Learned estimates of DFT results for known or invented materials

## Al₀.₅₆₂₅Ga₀.₄₃₇₅As₀.₆₂₅Sb₀.₃₇₅/AlAs₁₋ₓSbₓ (x = 0.375) heterostructure, (001) orientation, at the in-plane lattice constant of GaAs
ML-HSE06 + SOC results
remark: this method failed a lab check
valence band offset ΔEv (positive if lower in the second layer): 0.2 eV

## AlₓGa₁₋ₓP (x = 0.375)/InₓGa₁₋ₓAs (x = 0.125) heterostructure, (001) orientation, at the in-plane lattice constant of GaAs
ML-HSE06 + SOC results
remark: this method failed a lab check
valence band offset ΔEv (positive if lower in the second layer): -0.6 eV

## Zn₀.₁₂₅Cd₀.₁₈₇₅Mg₀.₆₈₇₅Se/AlₓGa₁₋ₓAs (x = 0.9375) heterostructure, (001) orientation, at the in-plane lattice constant of InP
ML-HSE06 + SOC results
remark: this method failed a lab check
valence band offset ΔEv (positive if lower in the second layer): -1.2 eV

## AlₓGa₁₋ₓN (x = 0.1875)/In₀.₀₆₂₅Al₀.₃₁₂₅Ga₀.₆₂₅N heterostructure, (0001) orientation, at the in-plane lattice constant of AlN
ML-HSE06 + SOC results
remark: this method failed a lab check
valence band offset ΔEv (positive if lower in the second layer): 0.0 eV

## Si₁₋ₓGeₓ (x = 0.78125)/Al₀.₂₅Ga₀.₇₅As₀.₈₇₅Sb₀.₁₂₅ heterostructure, (001) orientation, at the in-plane lattice constant of GaAs
ML-HSE06 + SOC results
remark: this method failed a lab check
valence band offset ΔEv (positive if lower in the second layer): 0.3 eV

## gallium arsenide/Si₀.₇₈₁₂₅Ge₀.₀₉₃₇₅Sn₀.₁₂₅ heterostructure, (001) orientation, at the in-plane lattice constant of Ge
ML-HSE06 + SOC results
remark: this method failed a lab check
valence band offset ΔEv (positive if lower in the second layer): -0.1 eV

## aluminum antimonide/InAs₁₋ₓPₓ (x = 0.0625) heterostructure, (110) orientation, at the in-plane lattice constant of GaSb
ML-HSE06 + SOC results
remark: this method failed a lab check
valence band offset ΔEv (positive if lower in the second layer): 0.3 eV

## Zn0.1875Cd0.8125Se/In0.125Al0.6875Ga0.1875As0.6875Sb0.3125 on InP0.875Sb0.125(001)
ML-HSE06 + SOC results
remark: this method failed a lab check
valence band offset ΔEv (positive if lower in the second layer): -0.9 eV

## InₓGa₁₋ₓP (x = 0.3125)/In₀.₄₃₇₅Al₀.₀₆₂₅Ga₀.₅As heterostructure, (001) orientation, at the in-plane lattice constant of InP
ML-HSE06 + SOC results
remark: this method failed a lab check
valence band offset ΔEv (positive if lower in the second layer): -0.1 eV

## germanium/AlAs₁₋ₓSbₓ (x = 0.1875) heterostructure, (001) orientation, at the in-plane lattice constant of InAs
ML-HSE06 + SOC results
remark: this method failed a lab check
valence band offset ΔEv (positive if lower in the second layer): 0.9 eV

## InₓAl₁₋ₓAs (x = 0.125)/InₓAl₁₋ₓP (x = 0.125) heterostructure, (001) orientation, at the in-plane lattice constant of GaAs
ML-HSE06 + SOC results
remark: this method failed a lab check
valence band offset ΔEv (positive if lower in the second layer): 0.4 eV

## GaAs₁₋ₓSbₓ (x = 0.75)/AlₓGa₁₋ₓAs (x = 0.8125) heterostructure, (001) orientation, at the in-plane lattice constant of GaSb
ML-HSE06 + SOC results
remark: this method failed a lab check
valence band offset ΔEv (positive if lower in the second layer): 0.7 eV

## InₓGa₁₋ₓAs (x = 0.625)/HgₓMg₁₋ₓSe (x = 0.25) heterostructure, (110) orientation, at the in-plane lattice constant of GaSb
ML-HSE06 + SOC results
remark: this method failed a lab check
valence band offset ΔEv (positive if lower in the second layer): 1.2 eV

## cadmium telluride/Zn₀.₅Cd₀.₃₁₂₅Mg₀.₁₈₇₅Te heterostructure, (001) orientation, at the in-plane lattice constant of CdTe
ML-HSE06 + SOC results
remark: this method failed a lab check
valence band offset ΔEv (positive if lower in the second layer): 0.0 eV

## In₀.₀₆₂₅Al₀.₆₂₅Ga₀.₃₁₂₅As₀.₈₁₂₅P₀.₁₈₇₅/AlₓGa₁₋ₓAs (x = 0.1875) heterostructure, (001) orientation, at the in-plane lattice constant of GaAs
ML-HSE06 + SOC results
remark: this method failed a lab check
valence band offset ΔEv (positive if lower in the second layer): -0.3 eV

## InₓGa₁₋ₓP (x = 0.0625)/AlₓGa₁₋ₓP (x = 0.375) heterostructure, (001) orientation, at the in-plane lattice constant of Al₀.₄₃₇₅Ga₀.₅₆₂₅P
ML-HSE06 + SOC results
remark: this method failed a lab check
valence band offset ΔEv (positive if lower in the second layer): 0.2 eV

## ZnS₁₋ₓSeₓ (x = 0.875)/gallium arsenide heterostructure, (001) orientation, at the in-plane lattice constant of GaAs
ML-HSE06 + SOC results
remark: this method failed a lab check
valence band offset ΔEv (positive if lower in the second layer): -0.9 eV

## zinc sulfide/GaAs₁₋ₓSbₓ (x = 0.875) heterostructure, (001) orientation, at the in-plane lattice constant of InP
ML-HSE06 + SOC results
remark: this method failed a lab check
valence band offset ΔEv (positive if lower in the second layer): -1.8 eV

## AlₓGa₁₋ₓSb (x = 0.4375)/AlAs₁₋ₓSbₓ (x = 0.875) heterostructure, (001) orientation, at the in-plane lattice constant of GaSb
ML-HSE06 + SOC results
remark: this method failed a lab check
valence band offset ΔEv (positive if lower in the second layer): 0.3 eV

## Al₀.₄₃₇₅Ga₀.₅₆₂₅P₀.₆₈₇₅Sb₀.₃₁₂₅/InₓGa₁₋ₓP (x = 0.8125) heterostructure, (110) orientation, at the in-plane lattice constant of GaP₀.₄₃₇₅Sb₀.₅₆₂₅
ML-HSE06 + SOC results
remark: this method failed a lab check
valence band offset ΔEv (positive if lower in the second layer): 0.5 eV

## Al0.875Ga0.125As0.5625P0.4375/Si0.125Ge0.875 on InP(001)
ML-HSE06 + SOC results
remark: this method failed a lab check
valence band offset ΔEv (positive if lower in the second layer): -1.0 eV

## ZnₓCd₁₋ₓSe (x = 0.1875)/ZnS₁₋ₓSeₓ (x = 0.875) heterostructure, (110) orientation, at the in-plane lattice constant of GaSb
ML-HSE06 + SOC results
remark: this method failed a lab check
valence band offset ΔEv (positive if lower in the second layer): -0.2 eV

## In₀.₇₅Ga₀.₂₅As₀.₅₆₂₅P₀.₄₃₇₅/indium phosphide heterostructure, (001) orientation, at the in-plane lattice constant of GaAs
ML-HSE06 + SOC results
remark: this method failed a lab check
valence band offset ΔEv (positive if lower in the second layer): 0.3 eV

## Si₁₋ₓGeₓ (x = 0.96875)/AlAs₀.₁₂₅P₀.₂₅Sb₀.₆₂₅ heterostructure, (110) orientation, at the in-plane lattice constant of Cd₀.₀₆₂₅Mg₀.₉₃₇₅Se
ML-HSE06 + SOC results
remark: this method failed a lab check
valence band offset ΔEv (positive if lower in the second layer): 0.7 eV